# Machine-learning estimates for real and hypothetical materials (not first-principles results)

ML-r2SCAN with HSE06's shift predicts that amorphous Si78Ca12Zr10 oxynitride with 46% N (remark: a learned potential made the glass; this method failed a lab check) has an optical constant n at 633 nm of 1.852. ML-r2SCAN meta-GGA gives GaIr<sub>5</sub>Mg<sub>4</sub> (P4/mmm, #123) a lightness in the CIE L*a*b* color space of 75.6. ML-r2SCAN+U predicts that W<sub>12</sub>PSe<sub>20</sub> (I23, #197) has a vibrational zero-point energy of 34.0 meV/atom. ML-r2SCAN+U predicts that WCrS<sub>3</sub> (R3, #146) has a net magnetization of 0.246 T. ML-r2SCAN meta-GGA gives InPd3Pt2 (Cmmm) a Fermi-level DOS including spin-orbit effects of 0.82 per eV per atom. ML-r2SCAN+rVV10 with HSE06 band edges gives nitrogen at the selenium position (N<sub>Se</sub>) in ordered Mg<sub>0.5</sub>Hg<sub>0.5</sub>Se (Pmn2<sub>1</sub>, #31) (in the growth environment that most promotes this defect) (remark: further charges may be stable) a formation energy at the VBM for charge state 0 of 3.80 eV. ML-r2SCAN meta-GGA gives MoSn3 (I4/mmm) a maximum local magnetic moment of 0.73 μB. ML-r2SCAN meta-GGA predicts that In<sub>2</sub>Au<sub>9</sub>Pr (P4/mmm, #123) has a volume-specific absorption cross-section σ<sub>abs</sub>/V of a small sphere in H₂O (700–1350 nm) of 3.27 μm²/μm³. ML-r2SCAN meta-GGA predicts that YNi<sub>2</sub>Hf<sub>2</sub> (Cmcm, #63) has a volume-specific absorption cross-section σ<sub>abs</sub>/V of a small sphere in H₂O (400–700 nm) of 16.8 μm²/μm³. ML-r2SCAN meta-GGA gives Pt<sub>3</sub>Bi<sub>2</sub>Sb<sub>2</sub> (C2/m, #12) an elastic stiffness constant C<sub>66</sub> of 28.3 GPa. ML-r2SCAN meta-GGA predicts that Zn<sub>2</sub>CuMg (I-4m2, #119) has a minimum plasma frequency of 6.81 eV. ML-r2SCAN+rVV10 predicts that monoclinic IrI₄ (P2/c) has a paramagnetic Curie temperature θ<sub>p</sub> of 18 K.